Approximate values from a learned model (not calculations)

Ca2Ta2(SN2)N2 in Pnma by ML-GW (G₀W₀@r²SCAN) => predicted bandgap 2.46 eV
interface of NaNbO3 with LaGaO3 on NdGaO3(001) by an ML model of a dielectric-dependent hybrid with spin–orbit coupling (remark: this method failed a lab check) => valence-band edge of NaNbO3 above that of LaGaO3 -0.04 eV
monolayer GaS on AuIn2(111) by ML-r²SCAN+rVV10 with HSE06 band edges (remark: this method failed a lab check) => n-type SBH 0.60 eV
cubic Tl2PtCl6(111) on top of hexagonal GaN(11-20) by ML-r²SCAN+rVV10 with HSE06 band edges => valence-band edge of Tl2PtCl6 above that of GaN -1.00 eV
LiRhPdSb in P4/nmm by ML-r²SCAN => formation energy -0.57 eV per atom
amorphous B10S80As10 by ML-r²SCAN with HSE06's shift (remark: a learned potential made the glass; this method failed a lab check) => predicted optical band gap (Tauc) 2.30 eV
NaAsTe in R-3, (0001) surface plane, from the bulk band edges by ML-HSE06 => IP 4.44 eV
CdAlAsSe in R3m, bromine on the selenium site (Br_Se) by ML-r²SCAN+rVV10 with HSE06 band edges (remark: further charges may be stable) => trap level Et − Ev (0/−) 2.06 eV